Output of a DFT surrogate:

Calculations on Ba5Zn8Bi3Rh5(100) [C2] with ML-DFT (r2SCAN) yield a specific surface energy of 0.67 J/m². With ML-r²SCAN+rVV10, we obtain for the (130) surface of Li8As2Se [Immm] a specific surface energy of 0.59 J/m². Calculations on Ba2Ag2WTe5(010) [P1] with ML-DFT (r2SCAN) yield a specific surface energy of 0.22 J/m². Calculations on ScAsO4(012) [P2_1/c] with ML-r²SCAN+rVV10 yield a specific surface energy of 0.93 J/m². With ML-DFT (r2SCAN), we obtain for Sr2ScSbO6(001) [C2/m] a specific surface energy of 1.50 J/m². With ML-DFT (r2SCAN), we obtain for YCd2(20-21) [P6/mmm] a specific surface energy of 1.03 J/m². With ML-DFT (r2SCAN), we obtain for the (001) surface of Zr6Al2Se [Pm] a specific surface energy of 1.55 J/m². With ML-DFT (r2SCAN), we obtain for KSr6Mg23(110) [Fm-3m] a specific surface energy of 0.65 J/m². Calculations on CaZn(001) [P2_1/m] with ML-DFT (r2SCAN) yield a specific surface energy of 0.60 J/m². Calculations on Dy2O3(100) [Pbcn] with ML-DFT (r2SCAN) yield a specific surface energy of 1.36 J/m². Calculations on Ba8Ra7CdTe16O48(100) [I4mm] with ML-DFT (r2SCAN) yield a specific surface energy of 0.43 J/m². Calculations on LaGeAsO6(11-21) [P312] with ML-DFT (r2SCAN) yield a specific surface energy of 1.06 J/m². Calculations on the (011) surface of Ba2Sr3CaBi6Te15 [P1] with ML-DFT (r2SCAN) yield a specific surface energy of 0.32 J/m². With ML-DFT (r2SCAN), we obtain for Pd8Si(411) [I4/mmm] a specific surface energy of 1.55 J/m². With ML-DFT (r2SCAN), we obtain for the (010) surface of Ba6CuAg2 [P21/c] a specific surface energy of 0.36 J/m². With ML-DFT (r2SCAN), we obtain for Ta2FeSn(111) [P4_2/mmc] a specific surface energy of 1.97 J/m². Calculations on Al2UO6(010) [C2/m] with ML-DFT (r2SCAN) yield a specific surface energy of 1.09 J/m². Calculations on RaPa2S6(10-12) [P-31m] with ML-r²SCAN+rVV10 yield a specific surface energy of 0.48 J/m². With ML-DFT (r2SCAN), we obtain for Cu2Ni(011) [Cmcm] a specific surface energy of 1.95 J/m². With ML-DFT (r2SCAN), we obtain for the (111) surface of Sc2Ti6Cu3As9P [Cm] a specific surface energy of 0.97 J/m². Calculations on K2BaGd2O5(01-15) [R3m] with ML-DFT (r2SCAN) yield a specific surface energy of 0.68 J/m². Calculations on Be2H2Se(100) [I-42d] with ML-r²SCAN+rVV10 yield a specific surface energy of 0.57 J/m². With ML-r²SCAN+rVV10, we obtain for the (001) surface of AlBr3Cl6 [C2/c] a specific surface energy of 0.12 J/m². Calculations on the (111) surface of Si7In [Fm-3m] with ML-DFT (LDA) yield a specific surface energy of 0.96 J/m². Calculations on SrCuAlS3(010) [P2_1/m] with ML-DFT (r2SCAN) yield a specific surface energy of 0.59 J/m². Calculations on C14H10Cl2N2O(11-20) [R3m] with ML-r²SCAN+rVV10 yield a specific surface energy of 0.14 J/m². With ML-DFT (r2SCAN), we obtain for Co3Al(11-1) [C2] a specific surface energy of 2.28 J/m². Calculations on TlAu15O8F32(1-10) [P1] with ML-r²SCAN+rVV10 yield a specific surface energy of 0.36 J/m². With ML-r²SCAN+rVV10, we obtain for TaNiP(10-11) [P-62m] a specific surface energy of 2.27 J/m². Calculations on the (10-10) surface of SrO [P63mc] with ML-DFT (r2SCAN) yield a specific surface energy of 0.69 J/m². Calculations on Cs2TcCl6(10-10) [P-3m1] with ML-DFT (r2SCAN) yield a specific surface energy of 0.11 J/m². Calculations on HfTa5Co9Ni39Mo6(001) [Amm2] with ML-r²SCAN+rVV10 yield a specific surface energy of 2.78 J/m².